Values estimated by a neural network for possibly hypothetical materials (not first-principles results)

compound	symmetry	system	theory	remark	result
amorphous Al₀.₇₁B₀.₁₂Si₀.₁₁Ti₀.₀₆O₁.₅₉	-	-	ML-r²SCAN+rVV10	a learned potential made the glass	Young's modulus 130 GPa
Fm-3m CsF(110) on P4/mmm CoPt(100)	-	-	ML-r²SCAN+rVV10	this method failed a lab check	work of separation 1.0 J/m²
barium yttrium copper selenide (BaYCuSe₃)	Cmcm	Zr replacing Y (Zr_Y)	ML-HSE06	further charges may be stable	transition level above valence band (+1/0) 1.4 eV
magnesium iridium oxide (MgIr₂O₄)	Ima2	-	ML-r2SCAN	-	shear modulus 61 GPa
ZrTa₃In₆Ga₁₈Cu₈	P6/mmm	-	ML-r2SCAN	-	estimated band gap 0.0 eV
K(110)/thortveitite-type Sc₂Si₂O₇(110)	-	-	ML-r²SCAN+rVV10	this method failed a lab check	work of separation 0.4 J/m²
amorphous Zr₀.₅₅Si₀.₂₇Ba₀.₁₈O₁.₈₂	-	-	ML-r²SCAN with HSE06's shift	a learned potential made the glass; this method failed a lab check	estimated Tauc gap 5.4 eV
SrAs	P-62m	(10-10) surface, from the bulk band edges	ML-HSE06	-	ionization potential 3.3 eV
trigonal ZrS₂(0001) grown on tetragonal TiAlN₂(001) [rock salt (100)]	-	-	ML-r²SCAN+rVV10	this method failed a lab check	work of separation 1.6 J/m²
CaAl2S4	Pnma	-	ML-r²SCAN+rVV10	without LO-TO splitting	top optical phonon 505 cm⁻¹
PbMn3Br8	R-3m	-	ML-r²SCAN+U+rVV10	-	energy of formation -1.2 eV per atom
GaS	P63/mmc	(11-22) surface	ML-r²SCAN+rVV10	-	ionization potential 6.0 eV